Machine-learning estimates (not first-principles results):

formula	space group	functional	remark	result
Cs3Rb2NaI6	No. 12	ML-r2SCAN+rVV10	-	formation enthalpy with spin-orbit coupling -1.66 eV atom⁻¹
a-(SnO2)0.441(HfO2)0.429(In2O3)0.085(Ga2O3)0.045	-	ML-r2SCAN+rVV10	a learned potential made the glass	bond length averaged over all bonds 2.086 angstrom
NaLiBiI5O15	Aem2	ML-r2SCAN meta-GGA	-	energy of the next conduction band above the lowest one 0.09 eV
Cs6Sc8O15	C2/m	ML-r2SCAN+rVV10	-	net magnetization 0.000 μB/atom